A fitted model's guesses for real and hypothetical materials.

| Formula | Space group | Case | Method | Remark | Result |
|---|---|---|---|---|---|
| BaSrCa2Mg2As2P2 | Cmc21 | - | ML-r²SCAN and r²SCAN+rVV10 | - | high-frequency relative permittivity 7.65 |
| amorphous La₀.₆₃H₀.₂₉C₀.₀₈ (2.564 g/cm3) | - | - | ML-r²SCAN+rVV10 | a learned potential made the glass | Young's modulus of elasticity 59 GPa |
| ErMgAsO(102) slab | #129 | from the bulk band edges | ML-r²SCAN | 4f levels left out | valence band maximum below the vacuum level 4.27 eV |
| LaScₓIn₁₋ₓO₃ (x = 0.5)/La₀.₅Bi₀.₅In₀.₅Y₀.₅O₃ heterojunction on SrSnO₃(001) | - | - | an ML model of a dielectric-dependent hybrid+SOC | this method failed a lab check | conduction band step from LaSc₀.₅In₀.₅O₃ to La₀.₅Bi₀.₅In₀.₅Y₀.₅O₃ -1.51 eV |